Surrogate-model predictions

We ran ML-r2SCAN+rVV10 on the interface between Be(0001) and N-terminated Ta<sub>2</sub>N(11−21) (ε-Fe2N structure) (remark: this method has passed no lab check, and failed one on pairs that react) and found that its work of separation is 2.68 J/m2. When tetragonal Ta<sub>2</sub>Se(001)/pyrochlore Bi<sub>2</sub>Ir<sub>2</sub>O<sub>7</sub>(100) is calculated with ML-r2SCAN+rVV10, the work of separation is 0.52 J/m2. We ran ML-r2SCAN+rVV10 on the interface between Re(0001) and O-terminated PtCoO<sub>2</sub>(0001) (delafossite structure) (remark: this method has passed no lab check, and failed one on pairs that react) and found that its work of separation is 3.8 J/m2. When fcc Rh(110)/cubic KHgF<sub>3</sub>(100) is calculated with ML-r2SCAN+rVV10 (remark: this method failed a lab check: work of separation), the work of separation is 2.3 J/m2. When tetragonal TiH<sub>2</sub>(112)/rhombohedral LaAlO<sub>3</sub>(10-14) is calculated with ML-r2SCAN+rVV10 (remark: this method failed a lab check: work of separation), the work of separation is 1.93 J/m2. We ran ML-r2SCAN+rVV10 on cubic Laves phase HfMo<sub>2</sub>(111)/cubic RbF(100) (remark: this method failed a lab check: work of separation) and found that its work of separation is 1.13 J/m2. When hexagonal WC(10-10)/rhombohedral AgScO<sub>2</sub>(01-12) is calculated with ML-r2SCAN+rVV10 (remark: this method failed a lab check: work of separation), the work of separation is 1.29 J/m2. We ran ML-r2SCAN+rVV10 on cubic SrTl(110)/cubic NaCl(100) (remark: this method failed a lab check: work of separation) and found that its work of separation is 0.42 J/m2. We ran ML-r2SCAN+rVV10 on hexagonal Ru<sub>7</sub>B<sub>3</sub>(10-10)/tetragonal ZrH<sub>2</sub>(101) and found that its work of separation is 3.62 J/m2. We ran ML-r2SCAN+rVV10 on cubic LaSn<sub>3</sub>(100)/rutile IrO<sub>2</sub>(110) and found that its work of separation is 3.22 J/m2. We ran ML-r2SCAN+rVV10 on B2 VTc(110)/orthorhombic ZrGe<sub>2</sub>(021) and found that its work of separation is 3.47 J/m2. When MAX-phase V<sub>2</sub>GaC(10-10)/cubic SrMg(110) is calculated with ML-r2SCAN+rVV10, the work of separation is 1.45 J/m2. When cubic NiMnSb(110)/orthorhombic YGe(111) is calculated with ML-r2SCAN+rVV10, the work of separation is 1.9 J/m2. We ran ML-r2SCAN+rVV10 on tetragonal Ti<sub>5</sub>Se<sub>4</sub>(110)/cubic CaF<sub>2</sub>(111) (remark: this method failed a lab check: work of separation) and found that its work of separation is 0.61 J/m2. When Fm-3m Ag(100) on I-42m Cu2CdGeTe4(001) is calculated with ML-r2SCAN+rVV10 (remark: this method failed a lab check: work of separation), the work of separation is 1.04 J/m2. When L12 HfIr<sub>3</sub>(111)/cubic CoSi<sub>2</sub>(111) is calculated with ML-r2SCAN+rVV10, the work of separation is 4.35 J/m2.